Calculated results with some random noise added

formula  space group  case  functional  result
monoclinic HfO2  P21/c  C on O's site next to Mg on Hf's site  approximate HSE06  (2+/1+) defect level below the bottom of the conduction band 2.13 eV
wurtzite AlN  -  Sc substituting for Al next to Si substituting for Al  approximate HSE06  (0/1-) defect level below the bottom of the conduction band 0.21 eV